Estimates for ideal, clean interfaces

surrogate r2SCAN+rVV10 predicts that I-42m Cu2ZnSiTe4(001) on top of C2/m GaTe(20-1) has an interfacial work of separation of 0.23 J m⁻².

surrogate r2SCAN+rVV10 gives P42/m PdS(001) on top of I4/mmm Ca4Sb2O(001) an interfacial work of separation of 1.65 J m⁻².

surrogate r2SCAN+rVV10 gives P21/m TiS3(10-1) on top of I41/a BaAu2O4(112) an interfacial work of separation of 1.77 J m⁻².

surrogate r2SCAN+rVV10 gives Pnma Sr2Ge(010) on top of I4122 CdAs2(100) an interfacial work of separation of 1.54 J m⁻².

surrogate r2SCAN+rVV10 predicts that Ta(110) on WB(112) (α-MoB structure) (remark: this method has passed no lab check, and failed one on pairs that react) has an interfacial work of separation of 5.23 J m⁻².

surrogate r2SCAN+rVV10 predicts that Amm2 BaTiO3(010) on P4/nmm ThOSe(001) has an interfacial work of separation of 0.43 J m⁻².

surrogate r2SCAN+rVV10 predicts that Fdd2 Y3Ge5(001) on top of P6/mmm BaAg5(10-10) has an interfacial work of separation of 1.5 J m⁻².

surrogate r2SCAN+rVV10 gives P-62m TaN(11-20) on top of P-3m1 BaMg2Bi2(10-11) (remark: this method failed a lab check: work of separation) an interfacial work of separation of 1.12 J m⁻².

surrogate r2SCAN+rVV10 gives C2/m Ti8Se3(001) on Fm-3m Li2S(110) (remark: this method failed a lab check: work of separation) an interfacial work of separation of 0.98 J m⁻².

surrogate r2SCAN+rVV10 gives Pbam Ti9Se2(010) on I4/mmm In(110) an interfacial work of separation of 1.84 J m⁻².

surrogate r2SCAN+rVV10 predicts that P-3m1 HfS2(0001) on top of Pnnm FeSe2(001) has an interfacial work of separation of 0.35 J m⁻².

surrogate r2SCAN+rVV10 predicts that Fm-3m Al(110) on top of P4/nmm BiOI(001) (remark: this method failed a lab check: work of separation) has an interfacial work of separation of 0.34 J m⁻².

surrogate r2SCAN+rVV10 predicts that P4/mmm FePt(100) on top of Pm-3m RbCaF3(110) (remark: this method failed a lab check: work of separation) has an interfacial work of separation of 0.71 J m⁻².

surrogate r2SCAN+rVV10 gives Pm-3m ZrRu(100) on top of P4/mmm TiAl(001) an interfacial work of separation of 5.59 J m⁻².

surrogate r2SCAN+rVV10 gives P-6m2 NbN(10-11) on top of P63/mmc Ru(10-11) an interfacial work of separation of 4.6 J m⁻².

surrogate r2SCAN+rVV10 predicts that the Al(001)/LaB6(111) (calcium hexaboride type) interface (remark: this method has passed no lab check, and failed one on pairs that react) has an interfacial work of separation of 1.43 J m⁻².

surrogate r2SCAN+rVV10 predicts that the Rh(001)/Ga-terminated Ti2GaC(0001) (211 MAX type) interface (remark: this method has passed no lab check, and failed one on pairs that react) has an interfacial work of separation of 4.98 J m⁻².

surrogate r2SCAN+rVV10 predicts that F-43m NdPdBi(110) on Pmc21 ScAlN2(010) [wurtzite (10-10)] has an interfacial work of separation of 1.73 J m⁻².

surrogate r2SCAN+rVV10 predicts that Pnnm Zr2Se(010) on top of P63/mmc Zn(0001) has an interfacial work of separation of 2.13 J m⁻².

surrogate r2SCAN+rVV10 predicts that R-3c Ni3C(01-12) on top of I4/mcm Zr2Ni(110) has an interfacial work of separation of 4.98 J m⁻².

surrogate r2SCAN+rVV10 predicts that Cmcm VB(010) on top of P63/mmc Pm(0001) has an interfacial work of separation of 3.47 J m⁻².

surrogate r2SCAN+rVV10 gives Fd-3m SrPd2(100) on Fd-3m LaMg2(100) an interfacial work of separation of 2.48 J m⁻².

surrogate r2SCAN+rVV10 predicts that Fd-3m YPt2(110) on Fm-3m Li2S(110) (remark: this method failed a lab check: work of separation) has an interfacial work of separation of 1.32 J m⁻².

surrogate r2SCAN+rVV10 predicts that Fm-3m Ir2P(100) on I4/mcm Cr5B3(001) has an interfacial work of separation of 6.76 J m⁻².

surrogate r2SCAN+rVV10 gives Pm-3m HoRh(110) on top of Pm-3m BaSnO3(110) (remark: this method failed a lab check: work of separation) an interfacial work of separation of 2.82 J m⁻².

surrogate r2SCAN+rVV10 predicts that Pa-3 FeS2(100) on top of Fm-3m Cs2TeCl6(100) has an interfacial work of separation of 0.24 J m⁻².

surrogate r2SCAN+rVV10 gives Pm-3m SrTl(110) on Cmcm LaRh(010) an interfacial work of separation of 1.16 J m⁻².

surrogate r2SCAN+rVV10 predicts that Immm V3B4(110) on top of Pm-3m NbO(100) has an interfacial work of separation of 5.04 J m⁻².

surrogate r2SCAN+rVV10 predicts that P63/mmc PtSb(10-10) on top of I4/mmm Ba2ZnN2(001) (remark: this method failed a lab check: work of separation) has an interfacial work of separation of 1.16 J m⁻².

surrogate r2SCAN+rVV10 predicts that P-3m1 NiTe2(0001) on top of Cmcm Pd3S(001) has an interfacial work of separation of 1.67 J m⁻².

surrogate r2SCAN+rVV10 gives Pm-3m ScAl3(110) on I-42d CuInSe2(110) (remark: this method failed a lab check: work of separation) an interfacial work of separation of 1.64 J m⁻².

surrogate r2SCAN+rVV10 gives CuPd(110) on VC(110) (rock salt structure) (remark: this method has passed no lab check, and failed one on pairs that react) an interfacial work of separation of 3.91 J m⁻².